Estimated by a model fitted to DFT

| compound | space group | case | theory | remark | result |
|---|---|---|---|---|---|
| β-silicon nitride | P6$_{3}$/m | interstitial Mn next to a Mg dopant on a Si site | ML-HSE06 | - | binding energy (positive if they attract) (Mg_Si(0) + Mn_i(+2) → Mg_Si–Mn_i(+2)) 2.74 eV |
| c-boron nitride | - | interstitial Cu next to a P dopant on a N site | ML-HSE06 | shallow levels aren't counted | transition level above valence band (+2/+1) 1.25 eV |
| 2H-tungsten disulphide | - | interstitial C next to a La dopant on a W site | surrogate HSE06 | - | binding energy (positive if they attract) (La_W(-1) + C_i(0) → La_W–C_i(-1)) 1.38 eV |
| 4H-silicon carbide | P6$_{3}$mc | interstitial Cr next to the C vacancy | ML-estimated HSE06 | - | binding energy (positive if they attract) (v_C(0) + Cr_i(0) → v_C–Cr_i(0)) 3.79 eV |
| ceria (cerium(IV) oxide) | - | interstitial Cr next to a Zr dopant on a Ce site | ML-HSE06 | - | binding energy (positive if they attract) (Zr_Ce(0) + Cr_i(0) → Zr_Ce–Cr_i(0)) 0.68 eV |
| wurtzite zinc(II) oxide | - | S dopant on an O site next to a C dopant on an O site | surrogate HSE06 | - | binding energy (positive if they attract) (Fermi level at the valence band's top) 0.62 eV |
| cubic diamond (carbon) | - | interstitial Cu next to a Mg substitutional | ML-predicted HSE06 | shallow levels aren't counted | transition level above valence band (+1/0) 1.49 eV |
| MgO | Fm-3m | Ag on Mg's site next to Hf on Mg's site | ML-HSE06 | shallow levels aren't counted | transition level above valence band (+2/+1) 1.45 eV |